Q: What does ML-DFT-r2SCAN give for monoclinic Zn$_{2}$BO$_{2}$(OH) [C2/m, no. 12]?
A: The electronic part of the relative permittivity (ε$_{el}$) is 2.9.

Task: estimate the ML-r2SCAN with HSE06 band edges result for O-terminated diamond(001) covered by Pd$_{2}$Ga (remark: this method failed a lab check).
Answer: n-SBH 3.1 eV